Properties predicted by machine learning for real and hypothetical materials (not simulated directly).

ML-r2SCAN predicts that the V_Bi^0 defect in Y5K2Bi intermetallic [#140] (Bi-rich) has a formation enthalpy of 3.68 eV.
ML-r2SCAN gives the (110) surface of Dy5InTl4 [P4/mmm] a workfunction of 3.63 eV.